Machine-learning estimates, not calculations

[ML-estimated r2SCAN] Ga1 N1 (P6₃mc), interstitial Ag (Agᵢ) diffusion, wurtzite, q = +1: migration barrier = 0.72 eV
[ML-predicted r2SCAN] Ge1 O2 (P4₂/mnm), vacancy-mediated C diffusion on the O sublattice, rutile, q = 0: migration barrier = 2.85 eV
[ML-estimated HSE06] Ge (Fd-3m), Ni migration by the vacancy mechanism, diamond-cubic, on Ge's site, paired with a vacancy of Ge, charge -2: migration barrier = 1.1 eV
[estimated HSE06] LaAlO3 (R-3c), I migration by the interstitial mechanism, rhombohedral, charge -1: migration barrier = 1.25 eV
[ML-HSE06] C1 Si1 (F-43m), vacancy-mediated W diffusion on the C sublattice, 3C, q = -2: migration barrier = 4.8 eV
[ML-estimated r2SCAN] ZnSe (F-43m), Fe migration by the interstitial mechanism, zinc-blende, charge 0: migration barrier = 0.48 eV
[estimated r2SCAN] O2 Ti1 (P4₂/mnm), vacancy-mediated Ni diffusion on the Ti sublattice, rutile, q = +2: migration barrier = 2 eV
[surrogate HSE06] O2 Zr1 (P4₂/nmc), interstitial Fe (Feᵢ) diffusion, tetragonal, q = +3: migration barrier = 2.25 eV